Predictions of a model fitted to DFT for materials that may not exist (not simulated directly):

Q: What does ML-r²SCAN+U shifted to the HSE06 gap give for CrAl2WO8 (space group Cmmm)?
A: The birefringence at 589 nm is 0.68.

Task: estimate the ML-r²SCAN shifted to the HSE06 gap + SOC result for ScPb3Se3N3O21 (space group Pmn21, No. 31).
Answer: birefringence at 589 nm 0.041

Q: What does ML-r²SCAN+rVV10 shifted to the HSE06 gap give for C12H12Cl2N2Zn (space group P-1)?
A: The birefringence at 589 nm is 0.43.

Task: estimate the ML-r²SCAN shifted to the HSE06 gap result for KBeF3 (space group C2/c, No. 15).
Answer: birefringence at 589 nm 0.0034

Q: What does ML-r²SCAN shifted to the HSE06 gap + SOC give for LiBi2SbO6 (space group R3)?
A: The birefringence at 589 nm is 0.067.

Q: What does ML-r²SCAN+U shifted to the HSE06 gap give for Ga2VMoO6 (space group C2/c)?
A: The birefringence at 589 nm is 0.134.

Q: What does ML-r²SCAN+rVV10 shifted to the HSE06 gap give for BaZrI6 (space group C2/m, No. 12)?
A: The birefringence at 589 nm is 0.171.

Q: What does ML-r²SCAN+rVV10 shifted to the HSE06 gap give for Cs2Na3Y2AgCl12 (space group P21/c, No. 14)?
A: The birefringence at 589 nm is 0.0103.

Task: estimate the ML-r²SCAN shifted to the HSE06 gap result for LiAg3P4S8 (space group P-4, No. 81).
Answer: birefringence at 589 nm 0.162

Task: estimate the ML-r²SCAN+rVV10 shifted to the HSE06 gap result for Sr4MgPb2Br2Cl16 (space group Cm, No. 8).
Answer: birefringence at 589 nm 0.213

Task: estimate the ML-r²SCAN shifted to the HSE06 gap result for NdCrS3 (space group P21/c, No. 14).
Answer: birefringence at 589 nm 0.41

Q: What does ML-r²SCAN shifted to the HSE06 gap + SOC give for Rb2Pb2USe6 (space group C2/m, No. 12)?
A: The birefringence at 589 nm is 0.70.

Task: estimate the ML-r²SCAN+rVV10 shifted to the HSE06 gap result for Cs2TlTa6Cl18 (space group R-3, No. 148).
Answer: birefringence at 589 nm 0.066

Q: What does ML-r²SCAN+rVV10 shifted to the HSE06 gap give for BaPbZnSe3 (space group Pnma, No. 62)?
A: The birefringence at 589 nm is 0.117.

Q: What does ML-r²SCAN shifted to the HSE06 gap give for TlHgAs3Se6 (space group P21/c, No. 14)?
A: The birefringence at 589 nm is 0.49.

Q: What does ML-r²SCAN shifted to the HSE06 gap give for Ag4MnSi2S7 (space group C2, No. 5)?
A: The birefringence at 589 nm is 0.076.